Machine-learning estimates for known or invented materials (not first-principles results).

| crystal | symmetry | case | theory | remark | result |
|---|---|---|---|---|---|
| CaAl2Mg5 | #139 | - | ML-r²SCAN | - | shear modulus 26 GPa |
| YMg4Sb12 | #204 | - | ML-r²SCAN | - | bulk modulus 46 GPa |
| Sr2TaO3N | #63 | O vacancy diffusion, ion charge: -2, path: the easiest | ML-r²SCAN on a learned potential's paths | - | migration barrier 1.0 eV |
| As solute in Ni at 800 K | - | - | ML-r²SCAN | - | free energy of segregation to grain boundaries -0.6 eV |
| amorphous SiO2/HfO2 with an oxide layer of 75% Mo and 25% P | - | - | ML-r²SCAN | a learned potential made the glass; this method failed a lab check; the HfO2 is largely crystalline | threshold shift -0.29 V |
| gallium phosphide (001)/diruthenium phosphide interface | - | - | ML-r²SCAN | - | interface energy 0.9 J/m² |
| NiSi3P4 | #8 | - | ML-r²SCAN | - | shear modulus 68 GPa |
| GaAsSb (Sb fraction 0.9375)/SiGe (Ge fraction 0.90625) heterojunction, (001) orientation, at the in-plane lattice constant of InP | - | - | ML-HSE06 + spin-orbit coupling | this method failed a lab check | electron barrier from the first layer into the second -0.6 eV |
| Zn4OSe3 | #215 | - | ML-QSGW | - | predicted band gap 2.3 eV |
| aluminum nitride (10-10)/ScIn3 interface | - | - | ML-r²SCAN with HSE06 band edges | this method failed a lab check | electron barrier 2.2 eV |
| a-ZrO2 with a CuSi metal gate | - | - | ML-r²SCAN | a learned potential made the glass; this method failed a lab check | effective work function 4.0 eV |
| a-ZrO2 with a crystalline Mo3WN4 metal gate, with 4.5 O/nm² at the interface | - | - | ML-r²SCAN | a learned potential made the glass; this method failed a lab check | effective work function 4.8 eV |
| cadmium sulfide (110) (F-43m)/copper indium sulfide (110) (I-42d), fit 2 | - | - | ML-r²SCAN+rVV10 with HSE06 band edges | - | valence offset (film less substrate) -0.9 eV |
| Mg3MnCo8 | #129 | - | ML-r²SCAN | - | shear modulus 66 GPa |
| InGa2Sb3 (113) | #36 | - | ML-r²SCAN | - | surface energy 0.5 J/m2 |
| alumina(100) (C2/m)/silver chloride (100) (Fm-3m), fit 2 | - | - | ML-r²SCAN+rVV10 with HSE06 band edges | - | valence offset (film less substrate) -1.7 eV |
| InAs/In0.4375Ga0.5625As on InP(001) | - | - | ML-HSE06 + spin-orbit coupling | this method failed a lab check | electron barrier from the first layer into the second 0.2 eV |
| Fe5Au3 (131) | #65 | - | ML-r²SCAN | - | adsorption energy of N by r2SCAN -0.6 eV |
| interface between palladium(001) and zinc blende-structured boron nitride (110) | - | - | ML-r²SCAN+rVV10 with HSE06 band edges | - | electron barrier 3.2 eV |
| tin(100)/monolayer WSSe (S side down) | - | - | ML-r²SCAN+rVV10 with HSE06 band edges | this method failed a lab check | electron barrier 0.5 eV |
| CaBeTe2 (100) | #115 | from the bulk band edges | ML-HSE | - | ionization energy 5.2 eV |
| Ba6SrCa2Al6O18 | R-3m | (01-18) surface | ML-r²SCAN | - | surface energy 1.2 J/m2 |
| gallium-tellurium-sulfur glass (37 at.% Ga, 26 at.% Te and 37 at.% S) | - | - | ML-r²SCAN | a learned potential made the glass | static dielectric constant 13 |
| Rh3Si7 (111) | #229 | - | ML-r²SCAN | - | work function 4.7 eV |